Surrogate-model predictions

formula, symmetry, case, theory, result
GeO2, P42/mnm, "Cu_Ge–V_Ge pair in charge state -6, rutile", ML-r2SCAN, activation energy for migration 2.26 eV
HfO2, P21/c, "In_int, q = +3, monoclinic", ML-estimated HSE06, migration barrier 2.53 eV
ZnSe, F-43m, "migration of interstitial tellurium, zinc-blende, charge 0", surrogate HSE06, migration barrier 0.7 eV
GaSb, F-43m, "0 state of Cd in interstitial configuration, zinc-blende", ML-estimated HSE06, kinetic barrier to long-range diffusion 0.87 eV
SiC, P63mc, "Fe_Si with a neighbouring V_Si in charge state +3, 4H", ML-HSE06, rate-limiting migration barrier 5.5 eV
α-Al2O3, -, +2 state of Cr on interstitial sites, ML-estimated r2SCAN, diffusion barrier 3.7 eV
La2O3, P-3m1, "migration of interstitial As, hexagonal, charge +1", ML-estimated r2SCAN, migration barrier 0.97 eV
YOF, R-3m, "0 state of diffusing Pt interstitials, rhombohedral", estimated HSE06, migration barrier 1.34 eV
Si, -, "Cd interstitial, q = +2, diamond-cubic", estimated r2SCAN, migration barrier 0.63 eV
InGaZnO4, P2/m, "interstitially diffusing Pt carrying total charge 0, ordered crystalline", surrogate r2SCAN, diffusion barrier 1.29 eV
Y2O3, -, "P interstitial in charge state +5, bixbyite", ML-estimated HSE06, migration barrier 2.58 eV
TiO2, -, "interstitial Si atoms with charge +2, rutile", ML-predicted r2SCAN, migration barrier 0.92 eV